Properties predicted by machine learning for known or invented materials (not simulated directly).

In0.5Al0.0625Ga0.4375As/Al0.6875Ga0.3125As0.4375Sb0.5625 on AlAs0.5Sb0.5(001)
functional: ML-HSE06+SOC
estimated energy gap of In0.5Al0.0625Ga0.4375As: 0.68 eV

Al0.6875In0.3125N/Al0.8125In0.1875N, strained to GaN (10−10)
functional: ML-HSE06+SOC
estimated energy gap of In0.3125Al0.6875N: 3.03 eV

In0.125Ga0.875As0.125Sb0.875/In0.375Ga0.625As0.375Sb0.625, strained to AlSb (001)
functional: ML-HSE06+SOC
estimated energy gap of In0.125Ga0.875As0.125Sb0.875: 0.282 eV

In0.8125Ga0.1875P/In0.4375Al0.4375Ga0.125As0.875P0.125 on InP(001)
functional: ML-HSE06+SOC
estimated energy gap of In0.8125Ga0.1875P: 1.37 eV

Ga0.4375In0.5625P/Al0.8125In0.1875Sb, strained to InP (001)
functional: ML-HSE06+SOC
estimated energy gap of In0.5625Ga0.4375P: 1.31 eV

In0.4375Al0.1875Ga0.375As0.625P0.375/AlSb, strained to InP (110)
functional: ML-HSE06+SOC
estimated energy gap of In0.4375Al0.1875Ga0.375As0.625P0.375: 1.08 eV

InP/Al0.1875Ga0.8125As0.75P0.25, strained to GaAs (001)
functional: ML-HSE06+SOC
estimated energy gap of InP: 1.42 eV

InP/Cd0.9375Mg0.0625S0.875Te0.125, strained to GaSb (001)
functional: ML-HSE06+SOC
estimated energy gap of InP: 0.95 eV